Rough figures, taken from calculations and perturbed at random

With approximate HSE06, we obtain for a nearest-neighbor pair of a copper atom at an interstitial site and silicon substituting for hafnium in monoclinic HfO2 in P21/c a position of the +2/+1 level above the VBM of 1.86 eV.